A fitted model's guesses for known or invented materials (not simulated directly).

At the ML-DFT (r2SCAN) level, Sr9Ag4Ge2Au17 (Imm2) shows a plasma frequency of 3.2 eV. According to ML-DFT (r2SCAN), ScAgCs<sub>2</sub>I<sub>6</sub> (I4/m) has a static dielectric constant of 10. At the ML-r2SCAN with HSE06 band edges level, an AuCu/diamond (100) Schottky contact (remark: this method failed a lab check) shows an electron barrier of 4.4 eV. At the ML-DFT (r2SCAN) level, In and Al on each other's sites in InAl<sub>2</sub> (P6<sub>3</sub>/mmc) (charge: 0) shows an energy to exchange two nearby atoms of 0.2 eV. According to ML-hybrid DFT (HSE06), Nb<sub>12</sub>CrO<sub>8</sub> (P4/mmm) has a predicted band gap of 0.0 eV. According to ML-DFT (r2SCAN), Y<sub>2</sub>SiB<sub>2</sub>H<sub>2</sub>O<sub>9</sub> (P-1) has a bulk modulus of 137 GPa. According to ML-r2SCAN+rVV10, CuPd (110) on KBr (001) (rock salt type) (remark: this method failed a lab check) has a work of separation of 0.6 J/m². At the ML-DFT (r2SCAN) level, a (210)-oriented Au<sub>4</sub>ZrP<sub>2</sub> surface (P4<sub>2</sub>/mnm) shows a work function of 4.8 eV.